crystal; symmetry; functional; R(650 nm) [%]
Pd2IrGa; R3m; ML-r²SCAN+rVV10; 63.5
ScCu5Al2; P4/mmm; ML-r2SCAN; 58.8
LaCu5Au7; Imm2; ML-r2SCAN; 69.1
LaYTe6; Amm2; ML-r²SCAN+rVV10; 64.6